Neither calculated nor measured, every value below is a machine-learned model's estimate of what the named method would find. Some random noise has been added.

The ML-predicted hybrid DFT (HSE06) number for the pair binding energy for neutral pair from neutral constituents (energy released on pairing) of a nearest-neighbor Cr<sub>i</sub>–Ta<sub>i</sub> pair in CuAu-I ordered In<sub>0.5</sub>Ga<sub>0.5</sub>As (P-4m2, an ordered alloy) is 2.1 eV.
In this work, the association energy (neutral defects, isolated defects minus complex) for the Ni_i-Pd_i complex in tungstenite (WS2) (P6_3/mmc) at the ML-predicted hybrid DFT (HSE06) level is 0.86 eV.
Question: For the N-Ta pair ($\mathrm{N_{O}}$–$\mathrm{Ta_{i}}$) in monoclinic hafnium oxide, what is the pairing energy for neutral pair from neutral constituents (energy released on pairing) in ML-predicted hybrid DFT (HSE06)? Answer: 4.75 eV.
The predicted binding energy of the complex for neutral defects (isolated defects minus complex) for Cl on F's site next to interstitial Au in CaF2 (Fm-3m), using ML-predicted hybrid DFT (HSE06), is 0.31 eV.
In this work, the binding energy of the complex (neutral pair from neutral constituents, > 0 is attractive) for Ba on Sn's site next to C on O's site in rutile SnO2 (P42/mnm) at the ML-predicted hybrid DFT (HSE06) level is 2.6 eV.
The complex binding energy (neutral pair from neutral constituents, positive means attraction) for a pair made of a sodium dopant on a titanium site and a titanium vacancy (Na_Ti–V_Ti) in anatase (titanium dioxide), according to ML-predicted hybrid DFT (HSE06), is 0.0 eV.
The ML-predicted hybrid DFT (HSE06) number for the complex binding energy (neutral pair from neutral constituents, positive if bound) of a pair made of magnesium substituting for molybdenum and a niobium interstitial defect in molybdenite (moly disulfide) (#194) is 5.3 eV.
This section concerns a vacancy of O next to Cd on Al's site in rhombohedral LaAlO3 (R-3c), whose pair binding energy for neutral defects (positive means attraction) in ML-predicted hybrid DFT (HSE06) is 4.91 eV.
